Surrogate-model predictions

formula; theory; remark; result
tetragonal Ta5Si3 (110) deposited on hexagonal Pd2Ge (11-21); ML-r2SCAN+rVV10; -; work per unit area to separate the interface into two free surfaces 3.88 J m-2
Cr (110) on top of MgF2 (110) (rutile type); ML-r2SCAN+rVV10; this method failed a lab check: a work of adhesion's change between two substrates; reversible work per unit area to separate the interface into two free surfaces 0.84 J m-2
α-Pt2Si (112) deposited on fcc Pt (111); ML-r2SCAN+rVV10; -; work per unit area to separate the interface into two free surfaces 3.52 J m-2
R-3 CaSnO3(01-12) on Pnnm InS(101); ML-r2SCAN+rVV10; -; work per unit area to separate the interface into two free surfaces 1.01 J m-2